Estimates, from a fitted model

For each compound: ML-estimated band gap energy [eV]; ML-estimated enthalpy of formation [eV/atom]; ML-estimated linear thermal expansion coefficient [ppm/K]; ML-estimated atomic volume [Å³/atom]; ML-estimated T_m [K]
Ce5As2S9Cl3 [Pbcm, No. 57] = 2.2 -1.89 14.0 24 1424
Ag3SBr0.49I0.51 = 1.0 -0.22 21.8 23 931
TaSi21H15O6 = 1.5 -0.45 12.7 15.9 742
Eu2Mn0.9Zr0.1Ge2S6O [P-421m, No. 113] = 2.3 -1.48 9.8 23 1298
neodymium titanium zirconium oxide Nd2Ti0.4Zr1.6O7 = 4.0 -3.75 9.1 13.5 2301
Rb2MgCd2CoCl10 = 3.7 -1.68 24.8 26 767
gallium mercury telluride Ga2HgTe4 = 1.3 -0.38 9.7 31 998
K2PdBr6 = 1.6 -1.12 41.2 30 686
Hg3PSe4I = 2.2 -0.23 22.5 28 757
ScPS4 = 2.5 -1.10 12.7 22 1119
bismuth lanthanum iron oxide Bi0.97La0.03FeO3 = 2.3 -1.52 8.6 12.8 1348
Cd2SbN3 = 1.1 0.20 5.5 15.4 1277
RbCoCuP2O8 = 2.4 -2.10 11.1 12.9 1296
NiCd3(OCl2)2 = 3.1 -1.29 17.4 19.6 1088
LiBi3(BrO2)2 = 3.0 -1.42 20.6 18.7 1040
CsHgSb0.96As0.04Se3 = 1.7 -0.59 24.2 33 797
LiAl2NaSe4 = 3.8 -1.27 15.4 24 1118
tantalum thallium oxide Ta2Tl4O11 = 2.4 -1.73 6.4 13.0 1509
TeP = 1.2 0.02 17.6 26 704
MgGeSb2 = 0.9 -0.16 5.3 30 771
Sm3TaSe3O4 = 1.6 -2.89 11.2 18.2 1941
Bi2Br3Hg3I9 = 2.2 -0.45 29.0 39 572
Sr5CaNdNbS10 = 2.3 -2.14 13.7 25 1707
K6Na4TiSn2S11 = 2.5 -1.27 25.2 27 957
AgBiAs0.4P1.6S6 = 1.7 -0.30 14.2 22 910
TlH4Br0.2NCl3.8 = 3.7 -0.65 34.6 18.9 392
sodium cesium thallium chloride Na0.01Cs0.99Tl0.9Cl3 = 2.5 -1.53 30.9 33 687
Ba4Cs2Cu2HgO10 = 1.4 -1.82 16.0 18.9 1344
barium strontium yttrium sulfide Ba0.95Sr0.05Y2S4 = 2.9 -2.45 11.8 25 1963
Cr0.2K1.8Na4Be2O5 = 3.0 -2.04 20.7 13.9 1199
Li2ZnSiSe4 = 3.1 -1.01 11.7 22 1119
CdC2(ON)2 = 4.7 -0.54 13.7 13.1 734